Estimates, from a fitted model

# ML-estimated band gap energy [eV]; ML-estimated mean atomic volume [Å³]; ML-estimated zero-frequency dielectric constant
Rb<sub>2</sub>SnBr<sub>5.89</sub>I<sub>0.11</sub>: 2.75 34.3 7.6
As<sub>3</sub>BiK<sub>4</sub>Se<sub>7</sub>: 1.15 30.0 17
Cu<sub>0.71</sub>Ag<sub>0.29</sub>InTe<sub>2</sub>: 0.92 30.5 12
Cd<sub>3</sub>O<sub>4</sub>Tl<sub>2</sub>: 2.14 16.86 17
MnSSb<sub>2</sub>Se<sub>4</sub>Sr: 1.03 26.1 37
As<sub>2</sub>RbS<sub>8</sub>Sb<sub>3</sub> (Pna2<sub>1</sub>): 1.85 25.7 35
Bi<sub>0.9</sub>Sb<sub>1.1</sub>Te<sub>3</sub>: 0.16 32.6 170
Rb2PtS15: 1.89 25.9 7.5
La<sub>2</sub>Na<sub>0.276</sub>K<sub>0.024</sub>O<sub>2.92</sub>: 5.22 16.46 27
Cs<sub>2</sub>AgLa<sub>0.11</sub>Sb<sub>0.89</sub>Br<sub>6</sub>: 2.21 35.8 13
Cs<sub>2</sub>KBi<sub>0.22</sub>Sb<sub>0.78</sub>Br<sub>6</sub>: 2.36 39.7 11
HoS<sub>4</sub>Sb: 1.88 23.5 17
Zn<sub>0.1</sub>Cd<sub>0.9</sub>GeAs<sub>2</sub>: 0.68 24.6 15
EuI<sub>3</sub>: 1.71 39.8 8.0
AgGa<sub>0.43</sub>In<sub>0.57</sub>Te<sub>2</sub>: 1.12 31.4 11
Br<sub>3</sub>GaO<sub>9</sub>: 4.85 14.77 7.7
Tb0.3As0.7: 0.58 21.8 21
CsHf<sub>1.06</sub>W<sub>0.94</sub>O<sub>6</sub>: 3.58 15.86 21
NaInGeS4: 2.98 25.0 9
Bi<sub>0.37</sub>Dy<sub>0.63</sub>VO<sub>4</sub>: 2.73 13.73 21
I<sub>3</sub>TeTl: 1.46 40.2 16
Y<sub>0.1</sub>Sc<sub>0.9</sub>N: 1.28 11.61 52
PbBi<sub>0.29</sub>Sb<sub>1.71</sub>Te<sub>4</sub>: 0.22 32.3 240
AlP<sub>0.05</sub>As<sub>0.95</sub>: 2.16 22.6 10
Sn<sub>0.66</sub>Ca<sub>0.34</sub>Se: 0.99 26.7 50
BrCd<sub>3</sub>PSe<sub>4</sub>: 2.34 26.4 13
O<sub>6</sub>PPr<sub>2</sub>Sc: 4.41 13.32 17
LaRhS<sub>3</sub>: 0.90 19.59 21
GaN0.93As0.07: 2.63 12.03 10
Cu<sub>2</sub>HgSi<sub>0.17</sub>Ge<sub>0.83</sub>S<sub>4</sub> (I-4): 1.47 19.65 14
AlGaO<sub>6</sub>Te: 4.36 9.99 12
Au<sub>3</sub>ClF<sub>4</sub>O<sub>9</sub>Sr<sub>7</sub>: 2.44 16.25 10